Machine-learning estimates, not calculations

- bcc Na(110)/cubic BaSnO$_3$(100) interface: ML-estimated r2SCAN+rVV10 (remark: this method failed a lab check: work of separation) work of separation per unit area 1.8 J/m2
- cubic CoSi(111)/cubic RbCaF$_3$(100) interface: ML-estimated r2SCAN+rVV10 (remark: this method failed a lab check: work of separation) work of separation per unit area 0.9 J/m2
- Au(001) on C(001) (diamond structure): ML-estimated r2SCAN+rVV10 (remark: this method failed its lab check) interface separation energy 2.3 J/m2
- anti-Ruddlesden-Popper Ca$_4$P$_2$O(001)/orthorhombic BaSi$_2$O$_5$(100) interface: ML-estimated r2SCAN+rVV10 work of separation per unit area 0.9 J/m2
- β-YSF(0001)/hexagonal CdS(10$\bar{1}$0) interface: ML-estimated r2SCAN+rVV10 work of separation per unit area 0.9 J/m2
- tetragonal HfO$_2$(100)/rhombohedral NaInS$_2$(10$\bar{1}$4) interface: ML-estimated r2SCAN+rVV10 work of separation per unit area 0.6 J/m2
- B2 TbMg(110)/orthorhombic Cr$_3$C$_2$(001) interface: ML-estimated r2SCAN+rVV10 work of separation per unit area 3.3 J/m2
- rock-salt NaI(100)/tetragonal BAsO$_4$(100) interface: ML-estimated r2SCAN+rVV10 work of separation per unit area 0.2 J/m2
- orthorhombic AuSn$_4$(010)/tetragonal SrNb$_4$O$_6$(001) interface: ML-estimated r2SCAN+rVV10 work of separation per unit area 1 J/m2
- I41/amd Sn(101) on P4/mmm MnGa(001): ML-estimated r2SCAN+rVV10 work of separation per unit area 2.5 J/m2
- tetragonal Ta$_2$Ni(110)/rhombohedral As(0001) interface: ML-estimated r2SCAN+rVV10 work of separation per unit area 3.3 J/m2
- P63/mcm Zr5Si3(10-10) on Cmcm ZrSi(010): ML-estimated r2SCAN+rVV10 work of separation per unit area 3.5 J/m2